| Crystal | Space group | Theory | K_0 [GPa] |
|---|---|---|---|
| YMg4Al2 | Pbam | ML-r2SCAN meta-GGA | 51.2 |